Pb(001)/BeO(10−10) (wurtzite structure) by ML-r2SCAN+rVV10 with HSE06 band edges => n-type SBH 5.0 eV
triclinic La<sub>2</sub>NI<sub>3</sub> in P-1 by ML-r²SCAN => G 9 GPa
thortveitite-type In<sub>2</sub>Si<sub>2</sub>O<sub>7</sub>(110) covered by bcc Ta(100) by ML-r2SCAN+rVV10 with HSE06 band edges (remark: this method failed a lab check) => n-type SBH 0.4 eV
(HfO<sub>2</sub>)<sub>0.726</sub>(Ta<sub>2</sub>O<sub>5</sub>)<sub>0.274</sub> glass by ML-r²SCAN (remark: a learned potential made the glass) => DC dielectric constant 19
orthorhombic Ta<sub>4</sub>AuNi<sub>3</sub> in Amm2, (213) slab by ML-r²SCAN => E<sub>surf</sub> 2.4 J m-2
monoclinic BaLa<sub>5</sub>Se<sub>6</sub> in C2/m, (201) slab by ML-BEEF-vdW, on RPBE's structures => H adsorption energy (BEEF-vdW) -0.2 eV
Sc(0001)/Al<sub>2</sub>O<sub>3</sub>(11−20) (corundum structure) by ML-r2SCAN+rVV10 (remark: this method failed a lab check) => interfacial cleavage energy 2.5 J m-2
GaAs<sub>1−x</sub>P<sub>x</sub> (x = 0.5625)/In<sub>0.0625</sub>Al<sub>0.4375</sub>Ga<sub>0.5</sub>As<sub>0.8125</sub>P<sub>0.1875</sub> interface, pseudomorphic on In<sub>0.0625</sub>Al<sub>0.9375</sub>P(001) by ML-HSE06 + spin-orbit coupling (remark: this method failed a lab check) => electron barrier from GaAs<sub>0.4375</sub>P<sub>0.5625</sub> into In<sub>0.0625</sub>Al<sub>0.4375</sub>Ga<sub>0.5</sub>As<sub>0.8125</sub>P<sub>0.1875</sub> -0.2 eV
tetragonal K<sub>5</sub>Pr<sub>4</sub>Si<sub>4</sub>O<sub>16</sub>F in I-4, Cl dopant on a F site (Cl<sub>F</sub>), defect formation energy minimized over growth conditions by ML-r2SCAN with HSE06 band edges (remark: further charges may be stable) => defect formation energy at mid-gap 0.8 eV
Zn4TeSeS2 in I-42m by ML-r²SCAN => isotropic average of the lattice thermal conductivity tensor at 300 K without isotopic disorder (phonon Boltzmann equation, r2SCAN meta-GGA) 14 W m-1 K-1
cubic Fe<sub>3</sub>Co<sub>12</sub>Ge<sub>4</sub>Mo<sub>9</sub>C<sub>3</sub> in Fd-3m by ML-r²SCAN => estimated band gap 0.0 eV
Zr<sub>3</sub>Cr electrode on amorphous HfO<sub>2</sub> by ML-r²SCAN (remark: a learned potential made the glass) => unrelaxed work of adhesion 3.7 J m-2